Values estimated by a neural network for real and hypothetical materials

[ML-r2SCAN] CuNi3 (#194): ωp = 5.9 eV
[ML-r2SCAN] La5Cu2 (#15): ωp = 1.8 eV
[ML-r2SCAN] Li3Mg35Au2 (#156): ωp = 4.4 eV
[ML-r2SCAN] BaAu3AsAl (Cmcm): ωp = 3.6 eV
[ML-r2SCAN] Sr2Cr3AuGa4 (#115): ωp = 2.9 eV
[ML-r2SCAN] Y2Ta5SnB2 (P4/mbm): ωp = 2.9 eV
[ML-r2SCAN+rVV10, from the Fermi surface] HfNb2B6 (P6/mmm): direction-averaged plasma frequency = 7.4 eV
[ML-r2SCAN+rVV10] TiNb2Se6 (#12): ωp = 3.0 eV
[ML-r2SCAN] Sr2Ga3SnGe4 (P-4m2): ωp = 5.6 eV
[ML-r2SCAN] LaCoCu2Ga (Imm2): ωp = 3.2 eV
[ML-r2SCAN] ZnMo6N6 (Fm-3m): ωp = 3.8 eV
[ML-r2SCAN, from the Fermi surface] Hf5Cu2Ag3Ir2Pt3 (P2/c): direction-averaged plasma frequency = 3.2 eV
[ML-r2SCAN] HfTaAlC (#187): ωp = 3.8 eV
[ML-r2SCAN] NbPd2Ni2 (#12): ωp = 3.3 eV
[ML-r2SCAN] Sc5ZrAu6 (Immm): ωp = 4.3 eV
[ML-r2SCAN] Hf5Pd9P7 (#38): ωp = 1.9 eV